A fitted model's guesses.

| formula | space group | functional | shear modulus [GPa] |
|---|---|---|---|
| C4GeLaN8Rb | I-4 | ML-r2SCAN+rVV10 | 14.8 |
| Ga8N48Na19 | P-3m1 | ML-r2SCAN+rVV10 | 25.7 |
| BaMg2Ni | R-3m | ML-r²SCAN | 13.5 |
| Sr4Ca3Cd3O10 | P2/m | ML-r²SCAN | 54 |
| CuGa3La | P4/nmm | ML-r²SCAN | 48.9 |
| Al2As4GeHg | I2_12_12_1 | ML-r2SCAN+rVV10 | 38.2 |
| As3Ta4 | C2/m | ML-r2SCAN+rVV10 | 91 |
| Ga2RuW | Fm-3m | ML-r²SCAN | 57 |